Machine-learning estimates, not calculations

Within estimated HSE06, the Al_Ga-Mg_Ga pair in zinc-blende GaAs in F-43m is found to have a binding energy (positive if they attract) (Al_Ga(0) + Mg_Ga(-1) → Al_Ga–Mg_Ga(-1)) of -0.01 eV.